| crystal | symmetry | system | functional | remark | result |
|---|---|---|---|---|---|
| CaMnC2 | Amm2 | - | ML-r²SCAN | - | modulus of rigidity (G) 60 GPa |
| CaPtGe2Si | I4mm | - | ML-r²SCAN | - | plasma energy ħω_p 4.91 eV |
| Sr2SnC3 | C2/m | (10-1) surface | ML-r²SCAN | - | surface energy 0.49 J/m² |
| intermetallic FeIr14Zn | Amm2 | - | ML-r²SCAN | - | plasma energy ħω_p 3.63 eV |
| Al0.8125Ga0.1875As/In0.625Al0.375As on InP(001) | - | - | ML-HSE06 + spin-orbit coupling | this method failed a lab check | conduction band offset E_c(In0.625Al0.375As) − E_c(Al0.8125Ga0.1875As) -0.33 eV |
| C2H6NF2 | P-1 | - | ML-r²SCAN+rVV10 | - | conduction-band effective mass 1.59 mₑ |
| GaSb(110) [F-43m] contacted by TaS2(0001) [P63/mmc] | - | - | ML-r²SCAN+rVV10 with HSE06 band edges | this method failed a lab check | Schottky barrier to the conduction band 0.66 eV |
| CuAu(101) bonded to SnO2(100) | - | - | ML-r²SCAN+rVV10 | this method failed a lab check | interfacial cleavage energy 1.05 J/m² |
| MnAs on β-Ga2O3(100) | - | - | ML-r²SCAN | - | areal energy density of the interface 2.31 J/m² |
| RaPb2TeSe2 | P-3m1 | point defect V_Te | ML-HSE | further charges may be stable | (0/-) charge transition level above the VBM 1.40 eV |
| ScIr on Ge(001) | - | - | ML-r²SCAN | - | areal energy density of the interface 0.69 J/m² |
| a-Se52Ta15Te33 | - | - | ML-r²SCAN with HSE06's shift | a learned potential made the glass; this method failed a lab check | predicted Tauc-plot optical bandgap 1.02 eV |
| AlN(000-1) contacted by MgY | - | - | ML-r²SCAN with HSE06 band edges | this method failed a lab check | Schottky barrier to the conduction band 1.80 eV |
| C5H6N2O5 | P-1 | - | ML-r²SCAN+rVV10 | - | m_h* 8.0 mₑ |
| La9TlIr3Pd12Au9 | P42/mmc | - | ML-r²SCAN | - | plasma energy ħω_p 2.81 eV |
| P6/mmm AlB2(10-11) on Cmc21 Y3GaO6(110) | - | - | ML-r²SCAN+rVV10 with HSE06 band edges | this method failed a lab check | Schottky barrier to the conduction band 1.47 eV |
| a-Zr0.6Al0.4O1.8/Si heterojunction | - | - | ML-r²SCAN with hybrid band edges | a learned potential made the glass; this method failed a lab check | conduction-band offset ΔE_c (Zr0.6Al0.4O1.8 relative to Si) 1.31 eV |
| calcium lead telluride CaPbTe2 | P4/nmm | - | ML-r²SCAN+rVV10 | - | modulus of rigidity (G) 23.9 GPa |
| Ru | P63/mmc | single selenium impurity atom | ML-r²SCAN | - | solution energy E_sol (elemental solute reference) 1.92 eV |
| (11-26)-oriented TbUInH2O7 surface | R3 | - | ML-r²SCAN | - | surface energy 0.93 J/m² |
| scandium iridium rhenium oxide Sc17Ir6ReO36 | P1 | - | ML-r²SCAN | - | static dielectric constant 17.9 |
| Ba3Ra3Bi2I6 | C2/c | - | ML-HSE | - | ε_inf 4.98 |
| radium strontium telluride RaSr2Te3 | P-3m1 | - | ML-r²SCAN+rVV10 | - | m_h* 0.69 mₑ |
| Li3P3Se2SO15 | Pnma | - | ML-r²SCAN+U and HSE06 | - | ε_inf 2.70 |